1. C3H5KN4O3S (P21/c, no. 14): ML-r2SCAN+rVV10 m*_DOS,h 13.9 m₀
2. CeTiMo2O8 (cerium titanium molybdenum oxide) (I-4m2, no. 119): ML-r2SCAN+U m*_DOS,h 6.6 m₀